ML-r²SCAN predicts that Bi₂Ni₄Zr (P4₂/mnm) has an interband imaginary permittivity ε″ at 1 eV of 38.0.

ML-r²SCAN predicts that RuPd2Pt (I-4m2) has an interband imaginary permittivity ε″ at 1 eV of 90.

ML-r²SCAN predicts that AlCu₄Ge₃La₂ (P-4m2) has an interband imaginary permittivity ε″ at 1 eV of 19.9.

ML-r²SCAN predicts that Cu₄Ga₆Mg₁₅PtSn₇ (P4/mmm) has an interband imaginary permittivity ε″ at 1 eV of 44.5.

ML-r²SCAN predicts that Al₂CaFe₄La₄Si₆ (P1) has an interband imaginary permittivity ε″ at 1 eV of 27.2.

ML-r²SCAN predicts that AgCOY₂ (P4/mmm) has an interband imaginary permittivity ε″ at 1 eV of 7.9.

ML-r²SCAN predicts that MnLu4Se5 (R-3m) has an interband imaginary permittivity ε″ at 1 eV of 14.8.

ML-r²SCAN predicts that B₂Mg₂Ni₅ (R-3m) has an interband imaginary permittivity ε″ at 1 eV of 43.4.

ML-r²SCAN predicts that Nb₂PdSi₃Sr₃ (P-62m) has an interband imaginary permittivity ε″ at 1 eV of 22.4.

ML-r²SCAN gives AgEuPb (P6₃mc) an interband imaginary permittivity ε″ at 1 eV of 13.2.

ML-r²SCAN predicts that La4Zr3Al4Zn (Pmm2) has an interband imaginary permittivity ε″ at 1 eV of 40.3.

ML-r²SCAN predicts that Ag₂Ga₃RhSc₆ (Fm-3m) has an interband imaginary permittivity ε″ at 1 eV of 24.8.